Rough figures, taken from calculations and perturbed at random

crystal & symmetry & system & functional & remark & result \\
\hline
α-Al2O3 & - & Ca on Al's site next to Y on Al's site & approximate HSE06 & - & transition level above valence band (+1/0) 0.33 eV \\
monoclinic HfO2 & P21/c & Sn_Hf-O_i complex & approximate HSE06 & - & ε(+2/+1) − E_V 0.83 eV \\
beta-Ga2O3 & C2/m & first-neighbour pair formed by the Ga monovacancy and Be at a site normally held by Ga & approximate HSE06 & Be_Ga–v_Ga(0) can rearrange into a lower defect; Be_Ga–v_Ga can rearrange into a lower defect; v_Ga(+1) can rearrange into a lower defect; the host may rearrange around v_Ga(+1); v_Ga can rearrange into a lower defect & charge-conserving binding energy for Be_Ga(-1) + v_Ga(+1) → Be_Ga–v_Ga(0) 0.43 eV \\